A fitted model's guesses for known or invented materials (not first-principles results).

formula; symmetry; case; method; IP [eV]
Al2 As3 Ga1 Ge2; R3m, #160; (11-20) surface, from the bulk band edges; ML-r²SCAN; 4.97
O7 Sb2 Sr2; P-1, #2; (010) surface, from the bulk band edges; ML-r²SCAN; 6.22
CdIn2S4; Fd-3m; (311) surface, from the bulk band edges; ML-HSE06; 7.09
C3H5ClN4O4; P21/c, #14; (100) surface, from the bulk band edges; ML-HSE06; 7.47
P2 Si1 Zn1; Pna21, #33; (100) surface, from the bulk band edges; ML-r²SCAN; 5.68
Tl2SrBr4; C2/m; (11-1) surface, from the bulk band edges; ML-r2SCAN+rVV10; 6.33
Ca3Ga6P2Pd2O19; Pm; (102) surface, from the bulk band edges; ML-r²SCAN; 5.81
Na5MnO4; Pmn21; (010) surface, from the bulk band edges; ML-r2SCAN+U; 2.49
N4 Zr3; I-43d, #220; (111) surface, from the bulk band edges; ML-HSE06; 4.30
Ga1 Mo1 O6 Sr2; P21/c, #14; (001) surface, from the bulk band edges; ML-HSE06; 3.13
Sr2Bi2O2Se3; C2/m; (010) surface, from the bulk band edges; ML-r2SCAN+rVV10; 4.76
Ba6TiSi2Te4Se8; Pnma; (101) surface, from the bulk band edges; ML-r2SCAN+rVV10; 4.73
Cr1 F1 Fe1 O4; C2/c, #15; (31-2) surface, from the bulk band edges; ML-r2SCAN+U; 8.82
Mo1 N3 Sc1; P21/m, #11; (101) surface, from the bulk band edges; ML-HSE06; 6.50
B6 Hf1 O18 Sr7; R-3, #148; (11-20) surface, from the bulk band edges; ML-HSE06; 5.03
Cr3 O9 Sc1; Cc, #9; (010) surface, from the bulk band edges; ML-HSE06; 7.99
CaBi2O6; P-31m; (10-11) surface, from the bulk band edges; ML-HSE06; 8.59
ordered Sr2Si2.25Ge0.75O8; Pna21, #33; (100) surface, from the bulk band edges; ML-r²SCAN; 7.02
Ba1 In2 Te4; Cccm, #66; (001) surface, from the bulk band edges; ML-r²SCAN; 4.21
Ac2 Ba1 S4; I-42d, #122; (001) surface, from the bulk band edges; ML-HSE06; 5.24
CdSnO3; R-3; (10-14) surface, from the bulk band edges; ML-HSE06; 8.31
CdInPS; R3m; (11-20) surface, from the bulk band edges; ML-HSE06; 5.90
Lu1 O4 Ru1; C2/c, #15; (22-1) surface, from the bulk band edges; ML-HSE06; 7.41
F23 H1 Mo3 S1; I4mm, #107; (001) surface, from the bulk band edges; ML-HSE06; 10.99